Estimated by a model fitted to DFT

[surrogate HSE06] β-Ga2O3, C in place of one O atom next to Cd at a Ga site: binding energy (positive if they attract) (C_O(+1) + Cd_Ga(-1) → C_O–Cd_Ga(0)) = 0.79 eV